Estimates, from a fitted model

ML-estimated band gap of AgAlW2O8 is 3.14 electronvolts at RT.